Approximate values from a learned model for possibly hypothetical materials.

Formula  Symmetry  System  Method  Remark  Result
CdF2(110) (fluorite structure)/Ni(111) interface  -  -  ML-r2SCAN+rVV10  this method failed a lab check  separation work 1.24 J m⁻²
Hf2 Ir6 Sc1 Te2 Zn1  R-3m  -  ML-r²SCAN  -  estimated electronic band gap 0.00 eV
Ca2 Fe1 Nb1 O6  P21/c  evaluated at temperature T = 300 K  ML-r2SCAN+U  -  lattice thermal conductivity κl in the absence of isotopic disorder 4.9 W m-1 K-1
Y2CdBi  Pm  -  ML-HSE  -  estimated electronic band gap 0.00 eV
trigonal Pr2O3(0001) on top of 4H-CdBr2(0001) [4H polytype]  -  -  ML-r2SCAN+rVV10  this method failed a lab check  ideal work of separation (W_sep) 0.28 J m⁻²
Co2 Ga3 La1  I4/mmm  -  ML-r²SCAN  without LO-TO splitting  highest Γ-point phonon frequency 260 cm⁻¹
pyrochlore Bi2Ru2O7(111)/rhombohedral RbLaO2(0001)  -  -  ML-r2SCAN+rVV10 with HSE06 band edges  this method failed a lab check  barrier height ΦBn 4.16 eV
As1 Ni1 Sn1  P2/m  (111)-oriented surface  ML-RPBE  -  E_ads(H) from RPBE 0.10 eV
Fm-3m NaF(100) on Pm-3m K3OI(100)  -  -  ML-r2SCAN+rVV10  this method failed a lab check  ideal work of separation (W_sep) 0.39 J m⁻²
Ga3 Pb1 Te4  C2/m  (101)-oriented surface  ML-r2SCAN+rVV10  -  surface formation energy 0.31 J m⁻²
amorphous Ge31Te44Sb25  -  -  ML-r2SCAN+rVV10  a learned potential made the glass  formation energy 0.06 eV/atom
a-Dy0.6Tb0.4O1.5/GaN gate stack  -  -  ML-r2SCAN with hybrid band edges  a learned potential made the glass; this method failed a lab check; 4f levels left out  conduction band offset (barrier for electrons) 1.24 eV
Fe6 O13 Ra2  C2/m  -  ML-HSE  -  high-frequency dielectric constant 6.21
BaAgSeF  P4/nmm  Rb on Ba's site  ML-r2SCAN with HSE06 band edges  further charges may be stable  (0/−) charge transition level above the VBM 0.06 eV
Pb(110)/1L-BiOBr junction  -  -  ML-r2SCAN+rVV10  -  work of separation without relaxation 0.29 J m⁻²
Hf0.49Zr0.41La0.1Ox glass  -  -  ML-r2SCAN+rVV10  a learned potential made the glass  ρ 7.50 g/cc
H1 O22 Sc1 U4 Y6  Pnma  -  ML-r2SCAN+rVV10  -  bulk elastic modulus 170 GPa
F8 Mg1 Ni3  P21  -  ML-r2SCAN+U and HSE06  -  low-frequency dielectric constant 5.12
La2CuIn8  P4/mmm  (001) surface  ML-r²SCAN  -  work function φ 4.01 eV
orthorhombic Zn2SnO4(001) [spinel (100)] on top of 6H SiC(10-10)  -  -  ML-r2SCAN+rVV10  this method failed a lab check  ideal work of separation (W_sep) 3.10 J m⁻²
I4 O1 W1  I4  -  ML-r2SCAN and r2SCAN+rVV10  -  low-frequency dielectric constant 17.3
a-Zr0.7Al0.3O1.85/4H-SiC gate stack  -  -  ML-r2SCAN with hybrid band edges  a learned potential made the glass; this method failed a lab check  conduction band offset (barrier for electrons) 0.60 eV
Pd  Fm-3m  dilute Ta solute  ML-r²SCAN  -  solution energy relative to the elemental solute -2.93 eV
F12 H2 Li1 Na1 Ti2  C2/c  -  ML-HSE  -  estimated electronic band gap 6.85 eV
Ni6MgAl  P4/mmm  -  ML-r²SCAN  -  ħω_p 4.73 eV
Ag1 F6 Fe1 Na1  P42nm  (110)-oriented surface  ML-r2SCAN+U  -  valence band maximum below the vacuum level 7.89 eV
Al0.72B0.23P0.05Ox glass  -  -  ML-r2SCAN with HSE06's shift  a learned potential made the glass; this method failed a lab check  estimated Tauc-plot optical bandgap 6.21 eV
a-B0.8La0.2O1.5/Si gate stack  -  -  ML-r2SCAN with hybrid band edges  a learned potential made the glass; this method failed a lab check  conduction band offset (barrier for electrons) 2.95 eV
Sn0.48Ge0.41W0.11Ox glass  -  -  ML-r2SCAN with HSE06's shift  a learned potential made the glass; this method failed a lab check  estimated Tauc-plot optical bandgap 3.43 eV
Ba1 Pd3 Pt1 Zn2  Immm  (121)-oriented surface  ML-r²SCAN  -  surface formation energy 1.07 J m⁻²
silicon lanthanum scandium oxynitride glass (Si0.56La0.4Sc0.04O1.251N0.353)  -  -  ML-r²SCAN  a learned potential made the glass  formation energy -2.87 eV/atom
Ibam Ba2ZnBi2(110) on Fd-3m SrPd2(100), fit 2  -  -  ML-r2SCAN+rVV10  this method failed a lab check  ideal work of separation (W_sep) 1.42 J m⁻²